Throughout this document, values are a machine-learned model's estimates of what the named functional would produce, not calculations or measurements. Some random noise has been added.

According to ML-HSE06, the defect-defect binding energy for a complex of a single Au atom replacing Si and a single Ta atom replacing Hf at nearest-neighbour separation in HfSiO4 (I41/amd) (remark: all defects neutral) equals 5.0 eV.
With ML-HSE06, the defect-defect binding energy for an interstitial Ti atom paired with the La-on-Si substitution at nearest-neighbour distance in SiC (F-43m) (remark: all defects neutral) is 2.2 eV.
ML-HSE06 puts the pair binding energy (energy of the isolated neutral defects minus that of the neutral pair) for the 1NN complex of the Ru interstitial with Al substituting for In in In2O3 at 0.5 eV.
What does ML-HSE06 give for the pair dissociation energy (energy needed to split the neutral pair into isolated neutral defects) of GaP (F-43m) with substitutional Ge on the Ga site sitting right next to an extra Al atom between lattice sites? -0.1 eV.
For one Sb atom in place of a host N atom paired with one C atom in an interstitial position at nearest-neighbour distance in β-Si3N4, the ML-HSE06 binding energy (neutral pair relative to its separate neutral parts, positive if bound) is 1.4 eV.
The ML-HSE06 data give the pair dissociation energy (energy needed to split the neutral pair into isolated neutral defects) for Cd substituting for Sr with one Nb atom in place of a host Ti atom as its nearest neighbour in tetragonal SrTiO3 as about 0.7 eV.
ML-HSE06 | the nearest-neighbour pair of the Cr_Ca substitutional defect and the F monovacancy in fluorite CaF2 | pair binding energy (neutral charge states, negative if unbound) | 0.0 eV
Question: For the nearest-neighbour configuration of Zr at an interstitial site and the Sb-on-O substitution in quartz-type GeO2, what is the binding energy (separated minus paired, all defects neutral) in ML-HSE06? Answer: 1.20 eV.
Applied to the Nb adatom and the S adatom in adjacent positions in the monolayer MoSe2 lattice (remark: all defects neutral), ML-HSE06 gives the defect-pair binding energy as 2.70 eV.
The ML-HSE06 pair binding energy (neutral charge states, negative if unbound) for the nearest-neighbour pair of the F_O substitutional defect and the Br_O substitutional defect in La2O3 (P-3m1) is about -0.16 eV.
Using ML-HSE06, we find that the pair stabilization energy (energy saved by combining two neutral defects into a neutral complex) for a pair of adjacent defects in bulk 2H-MoS2 comprising As on the Mo sublattice and Cl on the S sublattice is about 1.55 eV.
When the Ge-on-In substitution directly beside an interstitial Ag atom in InGaAs2 (P-4m2) is treated with ML-HSE06, the binding energy (separated minus paired, all defects neutral) is -0.04 eV.
Applied to the 1NN complex of the As monovacancy with the Au_Al substitutional defect in AlAs (F-43m), ML-HSE06 gives the pair binding strength (energy by which the neutral pair lies below its separate neutral constituents) as 3.23 eV.
For the Ta adatom adjacent to an adsorbed vanadium atom in monolayer WSe2, the binding energy (drop in energy from two distant neutral defects to one neutral pair) expected from ML-HSE06 is 2.43 eV.
The predicted pair dissociation energy (energy needed to split the neutral pair into isolated neutral defects) for a single O vacancy and a single Be atom replacing Zr on neighbouring sites in monoclinic ZrO2, using ML-HSE06, is about 6.12 eV.
In ML-HSE06, the neutral complex binding energy associated with an extra vanadium atom between lattice sites and interstitial Ti side by side in quartz-type GeO2 is 0.39 eV.
Here the neutral-pair binding energy (positive when the pair is more stable than its separate neutral parts) for interstitial Pt in the first coordination shell of La at a site normally held by Ti in tetragonal SrTiO3 is given by ML-HSE06 as 3.35 eV.
